{"formula": "CH7N3O4S", "sg": "P21/c", "xc": "ML-r2SCAN+rVV10", "bulk modulus K [GPa]": 21}
{"formula": "HfPd2Au", "sg": "I4/mmm", "xc": "ML-r2SCAN meta-GGA", "G [GPa]": 74}
{"formula": "stack with a mixed oxide of sodium (75%) and magnesium (25%) between amorphous SiO2 and amorphous HfO2", "xc": "ML-r2SCAN meta-GGA", "remark": "a learned potential made the glass; this method failed a lab check; the HfO2 is largely crystalline", "ΔVt [V]": -1.32}
{"formula": "BaCaS2", "sg": "I41/amd", "xc": "ML-r2SCAN+rVV10, without spin-orbit coupling, averaged at 300 K, over all directions", "average hole effective mass [m₀]": 1.0}